# ML estimates for possibly hypothetical materials

Q: What does ML-r2SCAN with HSE06's shift give for amorphous Sb34As18Te33S15 (remark: a learned potential made the glass; this method failed a lab check)?
A: The estimated Tauc gap is 0.7 eV.

Q: What does ML-DFT (r2SCAN) give for hexagonal Fr3Al2H9 (francium aluminum hydride) (No. 194)?
A: The hole mass is 2.2 m_e.

Q: What does ML-r2SCAN+rVV10 give for a-Cu52Co31Si17 (mass density 2.455 g cm⁻³) (remark: a learned potential made the glass)?
A: The formation energy is 0.2 eV/atom.

Task: estimate the ML-DFT (r2SCAN) result for a neutral calcium-site vacancy in tetragonal SrCaRu2Si2 (strontium calcium ruthenium silicide) (No. 99) (calcium-rich environment).
Answer: defect formation energy 3.0 eV

Task: estimate the ML-DFT (r2SCAN) result for Mg2PtH6 (Fm-3m).
Answer: electronic permittivity 5.2

Task: estimate the ML-hybrid DFT (HSE06) result for a substitutional vanadium impurity at the hafnium site in cubic hafnium(IV) nitride (No. 220) (remark: further charges may be stable).
Answer: transition level above valence band (+1/0) 0.4 eV

Q: What does ML-DD-RSH-CAM give for a substitutional sulfur impurity at the fluorine site in beta-aluminum fluoride (remark: further charges may be stable)?
A: The transition level above valence band (+1/0) is 5.8 eV.

Task: estimate the ML-DFT (r2SCAN) result for triclinic La3NpCl3O4F (No. 2) (remark: without LO-TO splitting).
Answer: top optical phonon 522 cm-1

Task: estimate the ML-r2SCAN+rVV10 result for amorphous Ir80Si17Hf3 oxynitride with 23% N (remark: a learned potential made the glass).
Answer: density 8.5 g/cm³

Q: What does ML-DFT (r2SCAN) give for hexagonal Mg2BeO3 (magnesium beryllium oxide) (No. 189)?
A: The electronic permittivity is 2.9.

Task: estimate the ML-DFT (r2SCAN) result for a film of VCoSi on InP(100).
Answer: interface energy 1.3 J/m²

Task: estimate the ML-r2SCAN+rVV10 with HSE06 band edges result for the cubic CaO(100)/monoclinic TiS3(001) heterojunction, fit 3.
Answer: valence offset (film less substrate) 0.0 eV

Task: estimate the ML-DFT (r2SCAN) result for non-crystalline TiO2-SiO2-Ta2O5-Y2O3 (molar ratio 64.5:26.2:6:3.3) (remark: a learned potential made the glass).
Answer: formation energy -2.9 eV/atom

Q: What does ML-r2SCAN with HSE06 band edges give for a film of Sc on c-BN(110) (remark: this method failed a lab check)?
A: The electron barrier is 3.5 eV.

Q: What does ML-DFT (r2SCAN) give for rhombohedral Hf7Al9Ga21Cu14Ru2 (No. 148)?
A: The estimated band gap is 0.0 eV.

Task: estimate the ML-DFT (r2SCAN) result for non-crystalline SrO-SiO2 (molar ratio 58:42) (remark: a learned potential made the glass).
Answer: estimated gap with tail states 4.1 eV

Q: What does ML-DFT (r2SCAN) give for amorphous As55Mg45 oxynitride with 8% N (remark: a learned potential made the glass)?
A: The formation energy is -2.2 eV/atom.

Task: estimate the ML-DFT (r2SCAN) result for monoclinic Rb2ZrSi2O7 (No. 11).
Answer: static permittivity 9

Q: What does ML-r2SCAN+rVV10 give for 1L-PdSe2 contacted by TiN(100)?
A: The unrelaxed work of separation is 1.4 J/m².

Task: estimate the ML-DFT (r2SCAN) result for a film of NiSi2 on Ge(100).
Answer: interface energy 0.8 J/m²

Task: estimate the ML-DFT (r2SCAN) result for amorphous Y62Ba38 (remark: a learned potential made the glass; the modulus is about 15% above a fully relaxed glass's).
Answer: Young's modulus 22 GPa

Task: estimate the ML-r2SCAN+rVV10 result for monoclinic AlGa3N4(010) [wurtzite (11-20)] on trigonal MgAl2C2(0001) (remark: this method failed a lab check).
Answer: work of separation 2.0 J/m²

Task: estimate the ML-r2SCAN+rVV10 result for 1L-PdS2 contacted by W(100).
Answer: unrelaxed work of separation 6.2 J/m²

Task: estimate the ML-HSE06 + spin-orbit coupling result for the junction between GaAsP (P content 43.75%) and In0.4375Al0.5Ga0.0625P grown on Al0.9375Ga0.0625As(001) (remark: this method failed a lab check).
Answer: electron barrier from the first layer into the second -0.1 eV

Q: What does ML-r2SCAN+rVV10 with HSE06 band edges give for Pm-3m TiRu(100) on Pnma SrSnO3(010) (remark: this method failed a lab check)?
A: The electron barrier is 0.0 eV.

Task: estimate the ML-DFT (r2SCAN) result for a-Ca41W40Ti10Ni9 (remark: a learned potential made the glass).
Answer: density 6.4 g/cm³

Task: estimate the ML-HSE06 + spin-orbit coupling result for the junction between InGaAs (In content 25%) and In0.4375Al0.3125Ga0.25P grown on GaP(001) (remark: this method failed a lab check).
Answer: electron barrier from the first layer into the second 0.1 eV

Task: estimate the ML-hybrid DFT (HSE06) result for monoclinic TlFe3(SeO3)2F6 (No. 12).
Answer: estimated band gap 3.4 eV

Q: What does ML-DFT (r2SCAN) give for orthorhombic MgIn2GaRh5W (No. 55)?
A: The estimated band gap is 0.0 eV.

Q: What does ML-hybrid DFT (HSE06) give for orthorhombic CuMnMoS4 (copper manganese molybdenum sulfide) (No. 74)?
A: The estimated band gap is 0.0 eV.

Task: estimate the ML-r2SCAN+rVV10 result for the (11-20) surface of hexagonal phosphorus pentafluoride (No. 194).
Answer: surface energy 0.1 J/m2

Q: What does ML-hybrid DFT (HSE06) give for orthorhombic Pr4Y2Co3O12 (praseodymium yttrium cobalt oxide) (No. 64)?
A: The electronic permittivity is 4.4.